## Sr2Fe3CrO8 (R-3m)
ML-r²SCAN+U results
in-plane (ab) electron effective mass: 5.6 m₀

## K3LuF6 (C2/m)
ML-r²SCAN results
predicted logarithmic volume derivative of the minimum direct bandgap: -2.77 eV

## trigonal GaGeS3 (P-31m, no. 162)
ML-r²SCAN+rVV10 results
Pugh's ratio B/G: 1.95

## monoclinic Be2Ge2As3P (C2, no. 5)
ML-r²SCAN shifted to the HSE06 gap results
refractive index n (λ = 589 nm): 3.71

## tetragonal V2RhIr intermetallic (P4/mmm, no. 123)
ML-r²SCAN results
optical dielectric constant (real part, 633 nm): 5.8

## Pr8O7Br8 (P-4m2)
ML-r²SCAN+rVV10 shifted to the HSE06 gap results
threshold energy for direct absorption of 1 per micrometer: 2.23 eV

## C16H18N4O2 (P-1)
ML-r²SCAN+rVV10 shifted to the HSE06 gap results
predicted optical absorption onset relative to Eg: 0.069 eV

## orthorhombic Ca5Si2P6 (Pbam, no. 55), at a temperature of 300 K
ML-r²SCAN results
median mean free path of heat-carrying phonons: 22.3 nm